formula & space group & functional & current spin polarization [%] \\
\hline
YCuCo2 & I4/mmm & ML-r2SCAN meta-GGA & 42 \\